ML estimates for materials that may not exist

compound	symmetry	theory	result
monoclinic VS3	P21/m, no. 11	ML-r2SCAN+rVV10	ω_p 1.84 eV
orthorhombic ErSc2Ti3Zn8Si4	Pmn21, no. 31	ML-r²SCAN	ω_p 2.35 eV
orthorhombic Sc3Rh3In8	Immm, no. 71	ML-r²SCAN	r2SCAN plasma frequency 2.93 eV
trigonal InNbTe2	P-3m1, no. 164	ML-r²SCAN	ω_p 3.05 eV
tetragonal SrPd2Sb2	P42mc, no. 105	ML-r²SCAN	r2SCAN plasma frequency 4.40 eV
tetragonal Ti2ZnSc	P4/mmm, no. 123	ML-r²SCAN	ω_p 2.51 eV
tetragonal Y8AsZn5	I-4, no. 82	ML-r2SCAN+rVV10	ω_p 1.52 eV
tetragonal Y2AgGa2	P4/mbm, no. 127	ML-r²SCAN	ω_p 3.41 eV
rhombohedral LiY5GaSe5S4	R3m, no. 160	ML-r2SCAN+rVV10, from the Fermi surface	mean plasma frequency 1.68 eV
tetragonal TaRhPtCu	I-4m2, no. 119	ML-r²SCAN	ω_p 5.21 eV
trigonal Ba8Mg15In4Ga7Pd2	P-3m1, no. 164	ML-r²SCAN	ω_p 2.40 eV
trigonal CeCuZnP2	P3m1, no. 156	ML-r2SCAN, from the Fermi surface	mean plasma frequency 0.81 eV
orthorhombic Y9Mg3TiN4	Cmcm, no. 63	ML-r²SCAN	ω_p 1.75 eV
ScVAl	Imma	ML-r²SCAN	ω_p 2.49 eV
Ta8Ni	I4/mmm	ML-r²SCAN	ω_p 4.58 eV
tetragonal CoMnTe2	P-4m2, no. 115	ML-r2SCAN+rVV10	ω_p 1.90 eV